# Approximate values from a learned model for known or invented materials (not simulated directly)

hexagonal NbN (10-12)/GaAs (111)B; ML-r2SCAN+rVV10 with HSE06 band edges (remark: this method failed a lab check); ΦBn: 0.81 eV
P63/mmc Sr(10-11) on I4/mmm SnF4(001); ML-r2SCAN+rVV10 with HSE06 band edges (remark: this method failed a lab check); ΦBn: -0.16 eV